Machine-learning estimates, not calculations

C2/m BaBiO$_3$(010)/Fm-3m MgO(100) | ML-r²SCAN+rVV10 | work of separation (WoS) 0.9 J/m^2
Pm-3m FeRh(111)/Fm-3m SrCl$_2$(111) | ML-r²SCAN+rVV10 (remark: this method failed a lab check: work of separation) | work of separation (WoS) 0.66 J/m^2
Pm-3n V$_3$Si(100)/Fm-3m ErSb(100) | ML-r²SCAN+rVV10 | work of separation (WoS) 2.13 J/m^2
P6$_2$22 NbGe$_2$(10-11)/Pbcn BiVO$_4$(010) | ML-r²SCAN+rVV10 (remark: this method failed a lab check: work of separation) | work of separation (WoS) 1.1 J/m^2
P-31c Ti3O(0001) on Fm-3m Rh2P(111) | ML-r²SCAN+rVV10 | work of separation (WoS) 4.5 J/m^2
Sr(001) on Mg-ended MgB2(0001) (aluminium diboride structure) | ML-r²SCAN+rVV10 (remark: this method has passed no lab check, and failed one on pairs that react) | interfacial cleavage energy 0.99 J/m^2
Fd-3m YNi$_2$(110)/Cmcm CaPtO$_3$(110) | ML-r²SCAN+rVV10 (remark: this method failed a lab check: work of separation) | work of separation (WoS) 4.91 J/m^2
P6/mmm TiB$_2$(10-11)/Fm-3m Cu(100) | ML-r²SCAN+rVV10 | work of separation (WoS) 3.25 J/m^2
P4/nmm Ta2Se(001) on Pm-3m SrMg(100) | ML-r²SCAN+rVV10 | work of separation (WoS) 1.06 J/m^2
Im-3m W(110)/P-31m Ta$_2$N(0001) | ML-r²SCAN+rVV10 | work of separation (WoS) 6.68 J/m^2
R-3m PtCoO$_2$(0001)/P6/mmm NbB$_2$(0001) | ML-r²SCAN+rVV10 | work of separation (WoS) 7.21 J/m^2
HfC(110) (rock salt type) with a CoAl(110) overlayer | ML-r²SCAN+rVV10 (remark: this method has passed no lab check, and failed one on pairs that react) | interfacial cleavage energy 4.04 J/m^2
P6/mmm YSi$_2$(10-10)/P6$_3$/mcm Sc$_5$Si$_3$(0001) | ML-r²SCAN+rVV10 | work of separation (WoS) 2.68 J/m^2
R-3m YOF(0001) on P-3m1 MgI2(0001) | ML-r²SCAN+rVV10 | work of separation (WoS) 0.21 J/m^2
I4/mcm Ir$_3$Si(101)/C2/m In$_2$Si$_2$O$_7$(110) | ML-r²SCAN+rVV10 (remark: this method failed a lab check: work of separation) | work of separation (WoS) 1.62 J/m^2
P-421c Pd4S(001) on P6/mmm AlB2(0001) | ML-r²SCAN+rVV10 | work of separation (WoS) 4.88 J/m^2
I4/mmm TiAl$_3$(112)/P6/mmm LaCu$_2$(10-11) | ML-r²SCAN+rVV10 | work of separation (WoS) 2.36 J/m^2
Pna2$_1$ CdP$_2$(100)/Pnma NaMgF$_3$(101) | ML-r²SCAN+rVV10 | work of separation (WoS) 0.53 J/m^2
Fm-3m TaC(100)/Im-3m Cr(100) | ML-r²SCAN+rVV10 | work of separation (WoS) 2.52 J/m^2
RhSi(110) (FeSi type) with a La(111) overlayer | ML-r²SCAN+rVV10 (remark: this method has passed no lab check, and failed one on pairs that react) | interfacial cleavage energy 3.09 J/m^2
Pm-3m NiAl(110)/Pnma LaGaO$_3$(001) | ML-r²SCAN+rVV10 (remark: this method failed a lab check: work of separation) | work of separation (WoS) 1.47 J/m^2
Ti(0001) on TaN-ended TaN(10−11) (tungsten carbide structure) | ML-r²SCAN+rVV10 (remark: this method has passed no lab check, and failed one on pairs that react) | interfacial cleavage energy 4.89 J/m^2
Im-3m Ta(100)/Fd-3m NdPt$_2$(111) | ML-r²SCAN+rVV10 | work of separation (WoS) 3.9 J/m^2
Al-terminated Ti$_2$AlC(0001) (211 MAX type) with a Nb(110) overlayer | ML-r²SCAN+rVV10 (remark: this method has passed no lab check, and failed one on pairs that react) | interfacial cleavage energy 3.88 J/m^2
Pbcn V$_2$C(010)/I4/mcm Mo$_5$Ge$_3$(110) | ML-r²SCAN+rVV10 | work of separation (WoS) 4.87 J/m^2
P6/mmm ThIr$_5$(11-21)/P6$_3$mc GaN(10-10) | ML-r²SCAN+rVV10 (remark: this method failed a lab check: work of separation) | work of separation (WoS) 2.91 J/m^2
F-43m AlSb(110) on Fm-3m PbSe(111) | ML-r²SCAN+rVV10 | work of separation (WoS) 0.36 J/m^2
P4/mmm SrNb$_4$O$_6$(001)/R-3 CaPtF$_6$(11-20) | ML-r²SCAN+rVV10 (remark: this method failed a lab check: work of separation) | work of separation (WoS) 3.28 J/m^2
Ca(111) on Ta-ended TaB2(0001) (aluminium diboride structure) | ML-r²SCAN+rVV10 (remark: this method has passed no lab check, and failed one on pairs that react) | interfacial cleavage energy 2.14 J/m^2
Pm-3m ThRh$_3$(111)/P4/mmm Sr$_2$Nb$_5$O$_9$(001) | ML-r²SCAN+rVV10 | work of separation (WoS) 1.88 J/m^2
Pm-3m LuMg(110)/Fm-3m YSe(100) | ML-r²SCAN+rVV10 | work of separation (WoS) 1.25 J/m^2
BaSO$_4$(100) (baryte type) with a Ti(0001) overlayer | ML-r²SCAN+rVV10 (remark: this method failed a lab check: a work of adhesion's change between two substrates) | interfacial cleavage energy 1.15 J/m^2